Machine-learning estimates, not calculations

rhombohedral LaAlO3 in R-3c, single N atom replacing O directly beside Ca on the Al sublattice; surrogate HSE06; binding energy (attraction positive) for Ca_Al(+1) + N_O(+4) → Ca_Al–N_O(+5): 1.14 eV
w-AlN, Sn_Al-Zr_Al complex; surrogate HSE06; fixed-charge binding energy for Sn_Al(-1) + Zr_Al(+1) → Sn_Al–Zr_Al(0): 1.19 eV
HfZrO4 in Pc, Ta on Zr's site next to Te on O's site, an ordered alloy; estimated HSE06; energy released by the reaction Ta_Zr(-1) + Te_O(0) → Ta_Zr–Te_O(-1): 1.01 eV
alpha-Al2O3 in R-3c, C_Al-Ni_Al pair; surrogate HSE06; neutral complex dissociation energy: 3.83 eV
fluorite CeO2, interstitial Co next to interstitial Mn; estimated HSE06; defect-pair binding energy for Co_i(0) + Mn_i(0) → Co_i–Mn_i(0): 0.77 eV
zinc-blende ZnSe in F-43m, Nb substituting for Zn adjacent to the Be-on-Zn substitution; ML-HSE06; binding energy (positive if they attract) (Fermi level at mid-gap): 0.11 eV
crystalline InGaZnO4, with Ga and Zn ordered in rows, La-on-In substitution paired with Ti on the Zn sublattice at nearest-neighbour distance; surrogate HSE06; binding energy with the Fermi level at mid-gap: 0.11 eV
monoclinic HfO2 in P21/c, 1NN complex of an interstitial Cu atom with Na occupying one Hf site; ML-predicted HSE06; association energy for Na_Hf(-1) + Cu_i(+2) → Na_Hf–Cu_i(+1): 1.24 eV